{"compound": "Ba2ThZrO6", "space_group": "P21/c, #14", "method": "ML-r²SCAN", "total (electronic + ionic) dielectric constant": 36}
{"compound": "CsAuNpS3", "space_group": "Cmcm, #63", "method": "ML-r²SCAN", "total (electronic + ionic) dielectric constant": 13}
{"compound": "LaFeGeAs7", "space_group": "P-1", "method": "ML-r²SCAN", "total (electronic + ionic) dielectric constant": 32}
{"compound": "Sr2AgGaF8", "space_group": "C2/m, #12", "method": "ML-r²SCAN", "total (electronic + ionic) dielectric constant": 8}
{"compound": "Fr2OsF6", "space_group": "P-3m1, #164", "method": "ML-r²SCAN and HSE06", "total (electronic + ionic) dielectric constant": 6.2}
{"compound": "RbBrO3", "space_group": "Pmn21", "method": "ML-r²SCAN", "total (electronic + ionic) dielectric constant": 5.7}
{"compound": "MgH2P2O6·4H2O", "space_group": "P-1, #2", "method": "ML-r²SCAN and r²SCAN+rVV10", "total (electronic + ionic) dielectric constant": 4.9}
{"compound": "Be2SiH3", "space_group": "C2/c, #15", "method": "ML-r²SCAN", "total (electronic + ionic) dielectric constant": 8}
{"compound": "C27H26O5S", "space_group": "P1, #1", "method": "ML-r²SCAN and r²SCAN+rVV10", "total (electronic + ionic) dielectric constant": 3.7}
{"compound": "cubic strontium magnesium molybdate", "method": "ML-r²SCAN and HSE06", "total (electronic + ionic) dielectric constant": 26}
{"compound": "PF3", "space_group": "C2/c", "method": "ML-r²SCAN+U and HSE06", "total (electronic + ionic) dielectric constant": 4.3}
{"compound": "Mg11Sc6Mn2Te22", "space_group": "Pnma", "method": "ML-r²SCAN and r²SCAN+rVV10", "total (electronic + ionic) dielectric constant": 14}